Estimated by a model fitted to DFT

Within surrogate r2SCAN+rVV10, R-3m Cs2O(0001) on Fm-3m KI(100) is found to have a work of separation of 0.18 J/m². Within surrogate r2SCAN+rVV10, monoclinic Ni3Sn4(100) grown on cubic Cu3Au(100) is found to have a work of separation of 2.93 J/m². Fm-3m Cu(100) on Pnma SrSnO3(010) was studied in surrogate r2SCAN+rVV10 (remark: this method failed a lab check: work of separation), where its work of separation equals 1.76 J/m². Within surrogate r2SCAN+rVV10, cubic ScSe(100) grown on orthorhombic PtGe(001) is found to have a work of separation of 1.63 J/m². Within surrogate r2SCAN+rVV10, tetragonal TiAl3(001) grown on A15 Nb3Te(111) is found to have a work of separation of 3.33 J/m². Within surrogate r2SCAN+rVV10, tetragonal Ti5Si4(100) grown on rhombohedral CuRhO2(10-14) (remark: this method failed a lab check: work of separation) is found to have a work of separation of 4.28 J/m². rhombohedral PdCoO2(0001) grown on monoclinic Ca3V2O8(201) was studied in surrogate r2SCAN+rVV10 (remark: this method failed a lab check: work of separation), where its work of separation equals 1.73 J/m². Within surrogate r2SCAN+rVV10, hexagonal PdTe(0001) grown on rhombohedral Ni3Se2(10-11) is found to have a work of separation of 1.26 J/m². Within surrogate r2SCAN+rVV10, Fe(110)/GeO2(101) (rutile type) (remark: this method failed a lab check: a work of adhesion's change between two substrates) is found to have a work of separation of 2.53 J/m². cubic SrMg(111) grown on cubic TiRu(110) was studied in surrogate r2SCAN+rVV10, where its work of separation equals 2.34 J/m². Within surrogate r2SCAN+rVV10, Pm-3m MgAg(100) on C2/m CuAl(001) is found to have a work of separation of 2.21 J/m². tetragonal Sn(101) grown on cubic AlP(111)B was studied in surrogate r2SCAN+rVV10 (remark: this method failed a lab check: work of separation), where its work of separation equals 1.02 J/m².